# Learned estimates of DFT results (not simulated directly)

We ran ML-r²SCAN+rVV10 on a (10-14) slab of Ra2Sr3Tl10Se10 (R-3m) and found that its ionisation energy is 4.0 eV. When substitutional Mg on the Al site in Li5AlO4 (Pbca) is calculated with ML-r²SCAN with HSE06 band edges (remark: further charges may be stable), the trap level E_t − E_v (0/-) is 2.2 eV. When Y2S3 (Fddd) is calculated with ML-DFT (r2SCAN), the static dielectric constant is 14. We ran ML-r²SCAN+rVV10 on melt-quenched amorphous ZrO$_{1.15}$N$_{0.567}$ (remark: a learned potential made the glass) and found that its mass per unit volume is 5.6 g/cc. When SrSnO3/K0.5Ag0.5NbO3 grown on PbZr0.75Sn0.25O3(001) is calculated with an ML model of a dielectric-dependent hybrid + spin-orbit coupling (remark: this method failed a lab check), the valence band offset (SrSnO3 relative to K0.5Ag0.5NbO3) is -0.9 eV. When CuAu(101) on CeO2(110) (fluorite structure) is calculated with ML-r²SCAN+rVV10 with HSE06 band edges, the n-SBH is 1.1 eV. We ran ML-DFT (r2SCAN) on Cs2RbMg2H7 (I4/mmm) and found that its hole eff. mass is 1.4 m_e. When Rb2TeS2 (Cmc21) is calculated with ML-r²SCAN+rVV10, the effective mass of electrons is 0.6 m_e.